Surrogate-model predictions

monoclinic HfO2 [P21/c], S on O's site next to interstitial Na; ML-estimated HSE06 (remark: shallow levels aren't counted); transition level for +5/+3 relative to the VBM 1.29 eV
diamond, C vacancy paired with substitutional Zn on the C site at nearest-neighbour distance; ML-estimated HSE06 (remark: shallow levels aren't counted); transition level above valence band (-1/-2) 2.97 eV
wurtzite GaN, complex of a K_Ga substitution and O substituting for N; ML-predicted HSE06 (remark: shallow levels aren't counted); +1/0 level relative to the VBM 0.64 eV
SiC [F-43m], Co migration by the interstitial mechanism, 3C, charge +2; ML-estimated r2SCAN; activation energy for migration 2.52 eV
SiO2 [P3221], interstitial zirconium diffusion, α-quartz, charge +1; surrogate r2SCAN; migration barrier 0.67 eV
bixbyite Sc2O3, Si on Sc's site next to interstitial C; surrogate HSE06; fixed-charge binding energy (q = -3) 1.34 eV
α-Al2O3, complex of a Hf atom occupying an Al site and a K atom at an interstitial site; ML-estimated HSE06; charge-conserving binding energy for Hf_Al(0) + K_i(+1) → Hf_Al–K_i(+1) 0.39 eV
monoclinic ZrO2, nearest-neighbour pair of La on the Zr sublattice and In occupying one Zr site; estimated HSE06; binding energy of the complex formed via In_Zr(0) + La_Zr(0) → In_Zr–La_Zr(0) 1.27 eV
wurtzite AlN, Ca on Al's site next to Sn on Al's site; estimated HSE06 (remark: shallow levels aren't counted); +1/0 level relative to the VBM 0.66 eV
elemental silicon, complex formed by interstitial vanadium and Al at a substitutional site; surrogate hybrid DFT (HSE06); E_bind (EF at the CBM, positive = bound) 0.55 eV
In2O3, 0 state of Fe in interstitial configuration, bixbyite; ML-estimated HSE06; migration barrier 0.8 eV
zinc-blende GaAs, nearest-neighbor pair of phosphorus replacing an arsenic atom and molybdenum replacing a gallium atom; ML-estimated HSE06; stabilization energy of the pair in Mo_Ga(+2) + P_As(0) → Mo_Ga–P_As(+2) 0 eV